Rough figures, taken from calculations and perturbed at random.

We consider Al on Hf's site next to Y on Zr's site in HfZrO4 (Pc, an ordered alloy), for which the approximate HSE06 metastable double acceptor level (-1/-2) above E$_v$ is 1.5 eV.
This section concerns the point defect Sr$_\text{Zr}$ in baddeleyite (ZrO$_2$) (remark: the host may rearrange around Sr_Zr(0)), whose metastable donor level (+1/0) above E$_v$ in approximate r²SCAN is about -0.34 eV.
Within approximate r²SCAN, the metastable triple donor level (+3/+2) above E$_v$ for Ti on Si's site next to a vacancy of N in β-Si3N4 (P63/m) comes to 0.4 eV.
If approximate PBE0 is used for C on O's site next to Ta on Hf's site in monoclinic HfO2 (P21/c), the resulting metastable acceptor ionization energy (0/-1) is about 2.94 eV.
As for the V$_\text{La}$–Si$_\text{La}$ complex in A-La$_2$O$_3$ (remark: the host may rearrange around Si_La–v_La(0); Si_La–v_La can rearrange into a lower defect), the metastable acceptor ionization energy (0/-1) with approximate r²SCAN comes out at about 0.48 eV.
